Estimated by a model fitted to DFT

β-Si3N4, one C atom in an interstitial position with Ga on the Si sublattice as its nearest neighbour by surrogate HSE06 => pair binding energy at total charge +1 1.72 eV
zinc-blende InP in F-43m, B substituting for In paired with Si at an In site by estimated HSE06 => Fermi-level-dependent binding energy at the conduction band's bottom -0.09 eV
wurtzite AlN, iron on the aluminum site paired with a zirconium atom occupying an aluminum site by surrogate HSE06 => binding energy (positive if they attract) (Fe_Al(-1) + Zr_Al(+1) → Fe_Al–Zr_Al(0)) 0.89 eV
wurtzite GaN in P63mc, 1NN complex of O occupying one N site with the La_Ga substitutional defect by ML-predicted HSE06 => complex binding energy with E_F at mid-gap 0.56 eV
anatase TiO2, Ti monovacancy paired with a single Cl atom replacing O at nearest-neighbour distance by ML-estimated HSE06 => complex binding energy for total charge +1 1.69 eV
wurtzite ZnO, interstitial Cu next to interstitial Cu by ML-estimated HSE06 => binding energy (positive if they attract) (Cu_i(+1) + Cu_i(+1) → Cu_i–Cu_i(+2)) -0.16 eV
tetragonal rutile SnO2, strontium substituting for tin next to a Be_i interstitial by ML-HSE06 => binding energy of the +2 complex 0.8 eV
theta-Al2O3, one Hf atom in place of a host Al atom and Cl occupying one O site on neighbouring sites by estimated HSE06 => binding energy with the Fermi level at the valence band's top -0.65 eV
MgO in Fm-3m, interstitial fluorine next to a H_i interstitial by ML-predicted HSE06 => binding energy with the Fermi level at the valence band's top 0.04 eV
rhombohedral LaAlO3, extra Cr atom between lattice sites and one Ti atom in place of a host La atom side by side by ML-HSE06 => association energy for Ti_La(+1) + Cr_i(+4) → Ti_La–Cr_i(+5) 0.55 eV
α-SnO in P4/nmm, C in place of one O atom paired with a vacancy on the O site by estimated HSE06 => binding energy with pair and constituents neutral 0.55 eV
alpha-quartz SiO2 in P3_221, pair made of a Fe interstitial and a vanadium interstitial by surrogate HSE => binding energy Eb (energy cost of separating the pair) for Fe(i)^{+1} + vanadium(i)^{+1} ⇌ (Fe(i)–vanadium(i))^{+2} -0.5 eV
HfZrO4 in Pc, Zn atom occupying a Hf site beside Na in place of one Zr atom, an ordered alloy by estimated HSE06 => energy lowering upon pairing, Na_Zr(-1) + Zn_Hf(0) → Na_Zr–Zn_Hf(-1) 1.3 eV
polar orthorhombic HfO2, Fe on Hf's site next to I on O's site by surrogate HSE06 => reaction energy gain for Fe_Hf(-2) + I_O(-1) → Fe_Hf–I_O(-3) 0.82 eV
silicon, interstitial Fe next to interstitial Si by ML-HSE06 => binding energy (positive if they attract) (Fe_i(0) + Si_i(-1) → Fe_i–Si_i(-1)) 1.55 eV
β-Ga2O3, Ca_Ga-Y_Ga pair by estimated HSE06 => binding energy with the Fermi level at the host's own trapped hole's level 0.19 eV
3C-SiC, Ba_Si-Be_Si complex by ML-estimated HSE06 => binding energy (positive if they attract) (between neutral defects) 2.11 eV
monoclinic ZrO2, Ti substituting for Zr directly beside Lu at a site normally held by Zr by ML-HSE06 => binding energy evaluated at the conduction band's bottom -0.23 eV
crystalline InGaZnO4, with Ga and Zn ordered in rows, Na on Ga's site next to interstitial Na by estimated HSE06 => equilibrium binding energy at mid-gap 1.1 eV
BN in #216, P-on-B substitution neighboring an interstitial vanadium atom by estimated hybrid DFT (HSE06) => pairing energy for P_B (q = +2) + vanadium_i (q = +1) -> (P_B-vanadium_i) (q = +3) (positive if bound) -0.93 eV
SiGe, ordered as zinc blende (the real alloy is random), complex of Zn occupying one Ge site and Sn substituting for Ge at nearest-neighbour separation by ML-predicted HSE06 => binding energy of the complex formed via Sn_Ge(0) + Zn_Ge(-2) → Sn_Ge–Zn_Ge(-2) -0.01 eV
cubic Y2O3 in Ia-3, substitutional C on the Y sublattice paired with an Y_i interstitial by ML-estimated HSE06 => pair binding energy for a Fermi level at mid-gap 0.85 eV
bixbyite Sc2O3, nearest-neighbour pair of the Fe_i defect and Zr occupying one Sc site by surrogate HSE06 => binding energy (positive if they attract) (Zr_Sc(0) + Fe_i(0) → Zr_Sc–Fe_i(0)) 0.49 eV
sinoite (Si2N2O), S_O-Fe_i pair by surrogate HSE06 => energy released by the reaction S_O(0) + Fe_i(0) → S_O–Fe_i(0) 0.54 eV
cubic In2O3, complex of the Ga_In substitutional defect and the Be_In substitutional defect at nearest-neighbour separation by surrogate HSE06 => charge-conserving binding energy for Be_In(-1) + Ga_In(0) → Be_In–Ga_In(-1) -0.01 eV
diamond-cubic Ge, Sb_Ge substitutional defect next to one F atom in place of a host Ge atom by ML-estimated HSE06 => charge-conserving binding energy for F_Ge(+1) + Sb_Ge(+1) → F_Ge–Sb_Ge(+2) 0.75 eV
zinc-blende GaAs, single F interstitial adjacent to the N_i defect by ML-estimated HSE06 => binding energy in the neutral charge state 1.28 eV
tetragonal SrTiO3, Sn at a site normally held by Sr and an extra H atom between lattice sites on neighbouring sites by surrogate HSE06 => complex binding energy with E_F at mid-gap 0.26 eV
cubic diamond (C), As on C's site next to interstitial Na by ML-HSE06 => binding energy of the pair in charge state -1 1.91 eV
zinc-blende ZnS, one Na atom in place of a host Zn atom adjacent to the As_S substitutional defect by ML-estimated HSE06 => binding energy (positive if they attract) (Fermi level at mid-gap) -0.56 eV
hexagonal GeO2, Ga substituting for O next to an extra, interstitial H atom by ML-HSE06 => equilibrium binding energy at mid-gap 0.69 eV